Machine-learning estimates, not calculations

formula & functional & remark & separation work [J/m2] \\
\hline
orthorhombic Al$_{4}$CO$_{4}$(110) covered by orthorhombic Ag$_{3}$Sn(100) & estimated r²SCAN+rVV10 & this method failed a lab check: work of separation & 0.51 \\